# A fitted model's guesses (not first-principles results)

With ML-r2SCAN+rVV10 with HSE06 band edges, we obtain for MoO2(100) (P2_1/c) on an Ag2BaGeS4(110) (I-42m) substrate (remark: this method failed a lab check) an Ec − EF at the interface of 0.91 eV. With ML-r2SCAN, we obtain for melt-quenched amorphous Ta2O5-TiO2-GeO2-HfO2 (22.6 mol% TiO2, 22.6 mol% GeO2 and 4.5 mol% HfO2, balance Ta2O5) (remark: a learned potential made the glass) a DC dielectric constant of 17.2.